ML-r²SCAN gives Cl2 Gd1 O3 Rb1 Se1 in P-1, no. 2 a static dielectric constant of 7.6.

ML-r²SCAN predicts that Ni and Si on each other's sites in Ni2 Si1 Sr1 in P63/mmc, no. 194 (charge: 0) has an energy to exchange two nearby atoms of 1.70 eV.

ML-r2SCAN with HSE06's shift predicts that amorphous Si76Ni16B8 oxynitride with 65% N (remark: a learned potential made the glass; this method failed a lab check) has a predicted Tauc gap of 3.95 eV.

ML-HSE06 + SOC predicts that the GaAs0.25Sb0.75/In0.25Al0.75As0.375Sb0.625 interface, pseudomorphic on In0.125Al0.875As(110) (remark: this method failed a lab check) has a hole barrier from the first layer into the second of 0.34 eV.